Estimates, from a fitted model

Columns: ML-estimated elastic constant c33 [gigapascals]; ML-estimated compression modulus [gigapascals]
La3Gd: 52, 29.0
molybdenum dinitride: 830, 333
YSiB2Pd2: 272, 167
TiB1.54Si0.46: 407, 206
Ga0.4In0.6Se: 64, 34.2
K3N11Ta: 31.9, 20.2
dipotassium hexachlororuthenate: 32.7, 16.9
Al4NiY2Si2: 169, 95
LiHSeO4: 65, 26.9
ErB2CoNi2: 331, 196
CS: 8.0, 4.15
CaCs2O2: 62, 35.5
Mn6.65Hf0.35SiO12: 266, 166
GaCsC7N5: 26.8, 15.3
CoTaO4: 409, 199
CrNiO2: 472, 170